ML-r²SCAN+rVV10 predicts that Sr4SiI4 (space group C2/m) has a formation energy from the elements of -1.50 eV per atom.